Machine-learning estimates, not calculations

R$\bar{3}$m PdCoO$_2$(0001) grown on P$\bar{3}$m1 Co$_2$AlSi$_2$(11$\bar{2}$0) | estimated r2SCAN+rVV10 | work of separation per unit area 4.83 J/m²
Be(0001) on O-ended PdCoO2(0001) (delafossite structure) | estimated r2SCAN+rVV10 (remark: this method has passed no lab check, and failed one on pairs that react) | interface separation energy 3.67 J/m²